{"compound": "MgHf4N5", "space_group": "I4/m", "system": "neutral N vacancy, N-rich", "method": "ML-r2SCAN", "E_form [eV]": 4.06}
{"compound": "SbVO₅", "space_group": "No. 14", "system": "neutral antimony vacancy, Sb-rich", "method": "ML-r2SCAN", "E_form [eV]": 10.39}
{"compound": "ZnSi₈Ag₆Ge₄Pt₂", "space_group": "No. 1", "system": "neutral silver vacancy, Ag-rich", "method": "ML-r2SCAN", "E_form [eV]": 0.55}
{"compound": "NaNbO₃ (sodium niobate)", "space_group": "No. 2", "system": "neutral oxygen vacancy, O-rich", "method": "ML-r2SCAN", "E_form [eV]": 5.69}
{"compound": "BaSrPbSi₃O₉", "space_group": "No. 2", "system": "neutral lead vacancy, Pb-rich", "method": "ML-r2SCAN", "E_form [eV]": 6.16}
{"compound": "ScWGe₂", "space_group": "No. 71", "system": "neutral tungsten vacancy, W-rich", "method": "ML-r2SCAN", "E_form [eV]": 1.12}
{"compound": "Sc₁₁Si₅", "space_group": "No. 221", "system": "neutral silicon vacancy, Si-rich", "method": "ML-r2SCAN", "E_form [eV]": 3.39}
{"compound": "IrSbTe₄", "space_group": "No. 7", "system": "neutral antimony vacancy, Sb-rich", "method": "ML-r2SCAN+rVV10", "E_form [eV]": 1.58}
{"compound": "CaMg7Ga4Ag4Te16", "space_group": "C2/c", "system": "neutral Te vacancy, Te-rich", "method": "ML-r2SCAN+rVV10", "E_form [eV]": 2.39}
{"compound": "NaMg₂F₅", "space_group": "No. 63", "system": "neutral sodium vacancy, Na-rich", "method": "ML-r2SCAN", "E_form [eV]": 7.32}
{"compound": "C₁₅H₁₁Br₂N₃Zn", "space_group": "No. 15", "system": "neutral nitrogen vacancy, N-rich", "method": "ML-r2SCAN+rVV10", "E_form [eV]": 2.12}
{"compound": "Gd2Hf3VSiS9", "space_group": "R3m", "system": "neutral S vacancy, S-rich", "method": "ML-HSE06", "E_form [eV]": 4.02}
{"compound": "K₂Ag₂TiTe₄", "space_group": "No. 21", "system": "neutral silver vacancy, Ag-rich", "method": "ML-r2SCAN+rVV10", "E_form [eV]": 0.78}
{"compound": "Ba₃ZnO₄", "space_group": "No. 26", "system": "neutral zinc vacancy, Zn-rich", "method": "ML-r2SCAN+U", "E_form [eV]": 4.47}
{"compound": "Na₂Cd₃Ge₂O₈", "space_group": "No. 41", "system": "neutral oxygen vacancy, O-rich", "method": "ML-r2SCAN+rVV10", "E_form [eV]": 3.23}
{"compound": "Ca3Rh4Sb4", "space_group": "Immm", "system": "neutral Rh vacancy, Rh-rich", "method": "ML-r2SCAN", "E_form [eV]": 0.62}
{"compound": "ordered Mg₀.₅Hg₀.₂₅Zn₀.₂₅S", "space_group": "No. 121", "system": "neutral zinc vacancy, Zn-rich", "method": "ML-r2SCAN", "E_form [eV]": 4.58}
{"compound": "CuFeF₅", "space_group": "No. 14", "system": "neutral fluorine vacancy, F-rich", "method": "ML-r2SCAN+U", "E_form [eV]": 3.35}
{"compound": "AgZn2AlTe4", "space_group": "I-4", "system": "neutral Ag vacancy, Ag-rich", "method": "ML-r2SCAN+rVV10", "E_form [eV]": 0.63}
{"compound": "Ba₃TiO₅", "space_group": "No. 38", "system": "neutral barium vacancy, Ba-rich", "method": "ML-r2SCAN", "E_form [eV]": 6.96}
{"compound": "Ba₃Pt₂Zn₃", "space_group": "No. 63", "system": "neutral platinum vacancy, Pt-rich", "method": "ML-r2SCAN", "E_form [eV]": 2.18}
{"compound": "Cs₄(O₂)₆Cl", "space_group": "No. 204", "system": "neutral oxygen vacancy, O-rich", "method": "ML-r2SCANh", "E_form [eV]": 0.32}
{"compound": "NdSb₃Te₆", "space_group": "No. 160", "system": "neutral antimony vacancy, Sb-rich", "method": "ML-r2SCAN+rVV10", "E_form [eV]": 1.07}
{"compound": "CaNiGe", "space_group": "Pnma", "system": "neutral Ca vacancy, Ca-rich", "method": "ML-r2SCAN", "E_form [eV]": 2.64}